compound, space group, method, predicted E_g [eV]
trigonal Li3InO3, P-31c, ML-DFT-HSE06, 4.64